According to ML-r²SCAN, InRh6Zr5 [Immm] has a unscreened plasma energy of free electrons of 3.43 eV.